Predictions of a model fitted to DFT for materials that may not exist

When Pb(111) on LiCl(001) (rock salt structure) is calculated with ML-r2SCAN+rVV10 with HSE06 band edges, the φBn is 3.7 eV.